Calculated results with some random noise added

At the approximate HSE06 level, Lu on Hf's site next to N on O's site in monoclinic HfO2 in P21/c (remark: the host may rearrange around Lu_Hf–N_O(+3); the host may rearrange around Lu_Hf–N_O(+2)) shows a triple donor level (+3/+2) above Ev of 1.74 eV.
According to approximate HSE06, the complex formed by Se on a lattice site and Te on a lattice site in Si has a donor level (+1/0) above Ev of 1.04 eV.
According to approximate HSE06, the complex formed by a N vacancy and interstitial H in sinoite (N2OSi2) (remark: v_N–H_i(0) can rearrange into a lower defect; v_N–H_i can rearrange into a lower defect) has a transition level (0/-2) above Ev of 5.33 eV.
According to approximate HSE06, the complex formed by a Cl substitutional on S and a Ti substitutional on Mo in 2H-MoS2 in P63/mmc has a complex binding energy (Cl_{S}⁺¹ + Ti_{Mo}⁻¹ ⇌ (Cl_{S}–Ti_{Mo})⁰, positive means attraction) of 1.19 eV.
At the approximate r²SCAN level, Ni migration by the vacancy mechanism in W in Im-3m (bcc, on W's site, paired with a vacancy of W) shows a barrier to long-range migration in three dimensions of 1.67 eV.
At the approximate HSE06 level, Ge on Ga's site next to In on Ga's site in wurtzite GaN in P63mc shows a complex binding energy (Fermi energy at the valence band edge, positive means attraction) of 0 eV.
According to approximate r²SCAN, Li interstitial migration in O3SrTi in I4/mcm (tetragonal, 1+ charge state) has a barrier to long-range migration in three dimensions of 0.37 eV.
At the approximate HSE06 level, the complex formed by interstitial F and interstitial F in monoclinic O2Zr (remark: the host may rearrange around F_i–F_i(0); F_i(+1) can rearrange into a lower defect; F_i can rearrange into a lower defect) shows a complex binding energy (Fermi level at the host's own trapped hole's level, positive means attraction) of 0.92 eV.